Estimates for ideal, clean interfaces

hexagonal Na3P(0001) deposited on hexagonal MoTe2(0001) by ML-r2SCAN+rVV10 => interfacial work of separation 0.39 J/m2
tetragonal Zr3Te(110) deposited on orthorhombic CoGe2(201) by ML-r2SCAN+rVV10 => interfacial work of separation 4.68 J/m2
tetragonal BaNb4O6(100) deposited on tetragonal AcOCl(001) by ML-r2SCAN+rVV10 (remark: this method failed a lab check: work of separation) => interfacial work of separation 0.72 J/m2
Pnma PdSi(101) on P63/mcm Sc5Ge3(0001) by ML-r2SCAN+rVV10 => interfacial work of separation 2.87 J/m2
L12 NbRh3(111) deposited on hexagonal WB2(0001) by ML-r2SCAN+rVV10 => interfacial work of separation 5.54 J/m2
cubic AuZn(100) deposited on cubic PbS(111) by ML-r2SCAN+rVV10 (remark: this method failed a lab check: work of separation) => interfacial work of separation 0.85 J/m2
bcc Nb(110) deposited on α-BiTaO4(010) by ML-r2SCAN+rVV10 (remark: this method failed a lab check: work of separation) => interfacial work of separation 1.79 J/m2
fcc Pd(100) deposited on cubic NiAl(110) by ML-r2SCAN+rVV10 => interfacial work of separation 4.18 J/m2